A fitted model's guesses:

When Ge$_{0.25}$Si$_{0.75}$/Ge$_{0.90625}$Si$_{0.09375}$ grown on Si$_{0.5}$Ge$_{0.5}$(001) is calculated with ML-HSE06 + spin-orbit coupling, the estimated band gap of the first layer is 0.88 eV.
When AlAs0.5625P0.4375/GaAs on Ge(110) is calculated with ML-HSE06 + spin-orbit coupling, the estimated band gap of the first layer is 2.00 eV.